{"formula": "Si(001)–TiIr interface", "xc": "ML-r2SCAN", "γ_int [J/m2]": 0.55}
{"formula": "CoZn₂SnS₂Se₂", "sg": "P1̄", "case": "(011) facet", "xc": "ML-r²SCAN+rVV10", "surface energy γ [J/m2]": 0.50}
{"formula": "NbC(100) [Fm3̄m] on a CuAlSe₂(110) [I4̄2d] substrate", "xc": "ML-r²SCAN+rVV10", "remark": "this method failed a lab check", "interface separation energy [J/m2]": 0.81}
{"formula": "Hg₃Zn₅Te₈", "sg": "P4̄", "xc": "ML-r²SCAN+rVV10", "formation enthalpy [eV/atom]": -0.39}
{"formula": "Pd₃Ga", "sg": "P6₃/mmc", "xc": "ML-PBEsol", "modulus of rigidity [GPa]": 43.7}
{"formula": "GaAs", "sg": "F-43m", "case": "Ga on As's site", "xc": "ML-r²SCAN with HSE06 band edges", "remark": "further charges may be stable", "transition level ε(-/0) measured from the VBM [eV]": 0.41}
{"formula": "RuO₂(110)/GaTe monolayer contact", "xc": "ML-r²SCAN+rVV10 with HSE06 band edges", "remark": "this method failed a lab check", "Schottky barrier height for electrons [eV]": 1.40}
{"formula": "Pd₂Se₃", "sg": "R3̄c", "case": "(101̄1) facet", "xc": "ML-RPBE", "DFT-RPBE adsorption energy E_ads of N [eV]": 2.14}